Source of all values: a machine-learned model estimating the named method's output, not calculations or measurements. Some random noise has been added.

The value we adopt for the ML-predicted r2SCAN bulk-to-interface segregation energy of substitutional N at the interface of Ti2In5 on Si(111) (remark: an idealized interface) is -3.2 eV.
Within ML-predicted r2SCAN, the segregation energy for a single Cl interstitial at the buried interface of Hf5Ge3-covered Si(111) (remark: an idealized interface) comes to -4.12 eV.
Going by ML-predicted r2SCAN, the minimum segregation energy (interface minus semiconductor interior, at the most favourable site) for a single C interstitial at the boundary between Ge(110) and a film of Sc (hcp) (remark: an idealized interface) should be -4.1 eV.
For a Ru–Ta defect pair (Ruᵢ–Taᵢ) in zincblende aluminium arsenide, we find the ML-predicted HSE06 binding energy for neutral pair from neutral constituents (positive if bound) to be 1.7 eV.
ML-predicted HSE06 predicts the E$_{bind}$ (neutral pair from neutral constituents, positive if bound) for W on Ge's site next to interstitial Na in diamond-cubic Ge (Fd-3m) to be 1.0 eV.
Applied to a single Ti interstitial at the interface of CuAl on Si(001) (remark: an idealized interface), ML-predicted r2SCAN gives the solute segregation energy (energy with the dopant at its preferred interface site less that with it in the semiconductor) as about -2.14 eV.
ML-predicted r2SCAN predicts the segregation energy (minimum dopant energy over interface sites minus its energy within the semiconductor) for interstitial Cr at the interface between LaIr5 and Si(111) (remark: an idealized interface) to be -1.4 eV.
Our ML-predicted HSE06 estimate of the binding energy of the complex for neutral defects (positive means attraction) for a complex of the Ag interstitial and Sb on a lattice site in Si-I is about 0.1 eV.
As for a pair made of substitutional Ba and an Ag interstitial defect (Ba_Si–Ag_i) in Si-I, the pair binding energy for neutral pair from neutral constituents (energy released on pairing) with ML-predicted HSE06 comes out at about 2.6 eV.
What does ML-predicted HSE06 give for the complex binding energy (isolated defects minus complex) for neutral pair from neutral constituents of a pair made of fluorine incorporated on the silicon sublattice and hafnium at an interstitial site in zinc-blende Si0.5Ge0.5 (modeled as an ordered alloy)? 2.7 eV.
The ML-predicted HSE06 value of the association energy (isolated defects minus complex) for neutral defects for Ca on Ga's site next to interstitial Cu in β-Ga2O3 (C2/m) is 3.8 eV.
